Calculated results with some random noise added

* m-HfO2, Ta_Hf-N_i pair: approximate HSE06 (remark: Ta_Hf–N_i can rearrange into a lower defect; N_i(-3) can rearrange into a lower defect; the host may rearrange around N_i(-3); N_i can rearrange into a lower defect) binding energy (positive if they attract) (Ta_Hf(-1) + N_i(-3) → Ta_Hf–N_i(-4)) -0.01 eV
* wurtzite GaN, C_Ga-Ge_Ga pair: approximate HSE06 binding energy (positive if they attract) (between neutral defects) 0.76 eV
* 4H-SiC, Mg on Si's site next to N on C's site: approximate HSE06 binding energy (positive if they attract) (Fermi level at the valence band's top) 1.19 eV